At the ML-r2SCAN+rVV10 shifted to the HSE06 gap level, triclinic Ge20H14F4O4 (space group P-1) shows an onset of direct absorption at 1 per μm of 1.80 eV.

At the ML-r2SCAN+rVV10 shifted to the HSE06 gap level, orthorhombic Rb3CuHBr4 (space group Cmm2) shows an onset of direct absorption at 1 per μm of 2.88 eV.

At the ML-r2SCAN shifted to the HSE06 gap+SOC level, tetragonal Fr4Pb2I4BrCl3 (space group I4/mmm) shows an onset of direct absorption at 1 per μm of 1.92 eV.

At the ML-r2SCAN+U shifted to the HSE06 gap level, orthorhombic Ba2CrF6 (space group Cmce) shows an onset of direct absorption at 1 per μm of 4.07 eV.

According to ML-r2SCAN+U shifted to the HSE06 gap, Ba2CrSnO6 (space group C2/m) has an onset of direct absorption at 1 per μm of 2.33 eV.

According to ML-r2SCAN+U shifted to the HSE06 gap, triclinic KCu2O4 (space group P-1) has an onset of direct absorption at 1 per μm of 2.08 eV.

At the ML-r2SCAN shifted to the HSE06 gap level, KH4F5 (space group I41/a) shows an onset of direct absorption at 1 per μm of 9.85 eV.

At the ML-r2SCAN+rVV10 shifted to the HSE06 gap level, orthorhombic CdSnSBr2 (space group Cmcm) shows an onset of direct absorption at 1 per μm of 3.29 eV.

According to ML-r2SCAN shifted to the HSE06 gap, tetragonal Be3CdPo4 (space group I-42m) has an onset of direct absorption at 1 per μm of 1.99 eV.

At the ML-r2SCAN+rVV10 shifted to the HSE06 gap level, C8H17V3O5 (space group P21) shows an onset of direct absorption at 1 per μm of 3.28 eV.

At the ML-r2SCAN+rVV10 shifted to the HSE06 gap level, triclinic C24H32Cl2N8O2Ge (space group P-1) shows an onset of direct absorption at 1 per μm of 4.35 eV.

According to ML-r2SCAN shifted to the HSE06 gap, monoclinic Li3InN2 (space group P21/c) has an onset of direct absorption at 1 per μm of 2.20 eV.